Learned estimates of DFT results for materials that may not exist (not simulated directly).

| compound | symmetry | method | Drude plasma energy (maximum over directions) [eV] |
|---|---|---|---|
| MgTiZn | C2/m | ML-r²SCAN | 3.85 |
| AlCoCu10GaMn | P4/mmm | ML-r²SCAN | 6.21 |